Surrogate-model predictions

| Compound | Case | Method | Binding energy (positive if they attract) (P_O(+5) + Cu_i(+2) → P_O–Cu_i(+7)) [eV] |
|---|---|---|---|
| monoclinic HfO2 | P on O's site next to interstitial Cu | ML-HSE06 | -1.6 |